Machine-learning estimates, not calculations

4H-carborundum [P63mc, #186], Co_i-Ni_i by surrogate HSE06 hybrid DFT (remark: shallow levels aren't counted) -> (3+/2+) triple donor level above the valence band 0.07 eV
Si (elemental silicon), Pd_Si-S_Si by surrogate HSE06 hybrid DFT (remark: shallow levels aren't counted) -> (+/0) donor level above the valence band 0.67 eV